Neural-network predictions.

We ran ML-HSE06 with spin-orbit coupling where it matters, averaged at 300 K, over all directions on tetragonal Li2MnTiO4 (P4_122) and found that its direction-averaged hole mass from HSE06 is 6.5 mₑ.
When tetragonal Fe6TeZn(103) (P4/mmm) is calculated with ML-r²SCAN, the surface energy γ is 1.44 J m-2.
When a CaSnO3/BaZrO3 heterostructure on LaGa0.25Sc0.75O3(001) is calculated with an ML model of a dielectric-dependent hybrid + spin-orbit coupling (remark: this method failed a lab check), the valence-band offset (first layer minus the second layer) is -0.37 eV.
We ran ML-r²SCAN on a-SiO2/(Pm,B)Ox/a-HfO2 (Pm:B = 50:50 in the interlayer) (remark: a learned potential made the glass; this method failed a lab check; the HfO2 is largely crystalline) and found that its ΔVt is -0.372 V.
We ran ML-r²SCAN+rVV10 with HSE06 band edges on single-layer SnSe2/Au (110) (remark: this method failed a lab check) and found that its electron barrier height is 0.03 eV.
We ran ML-r²SCAN+rVV10 with HSE06 band edges on single-layer HfS2/Tl (0001) (remark: this method failed a lab check) and found that its electron barrier height is 0.23 eV.
We ran ML-r²SCAN+rVV10 with HSE06 band edges on trigonal PtSe2 (0001) on a CaIr2V2 (0001) [P3_221] substrate (remark: this method failed a lab check) and found that its electron barrier height is 0.61 eV.
We ran ML-HSE on Ge–Si–As–S glass (16 at.% Ge, 8 at.% Si, 12 at.% As and 64 at.% S) (remark: a learned potential made the glass) and found that its estimated electronic band gap ignoring tail states is 3.08 eV.
When amorphous Ge28Si72 is calculated with an ML model of a learned potential, the volumetric mass density is 4.11 g/cm3.
We ran ML-HSE06 + spin-orbit coupling on an AlAs/InN1−xSbx (x = 0.75) heterostructure on In0.3125Al0.6875P(110) (remark: this method failed a lab check) and found that its conduction-band offset (second layer minus the first layer) is -0.67 eV.
When cubic dipotassium hexafluoronickelate (Fm-3m) is calculated with ML-r²SCAN+U, the modulus of elasticity in shear is 11.9 GPa.
We ran ML-RPBE on monoclinic LiAgSc2Se4(10-2) (P2/m) and found that its RPBE adsorption energy of H is 1.12 eV.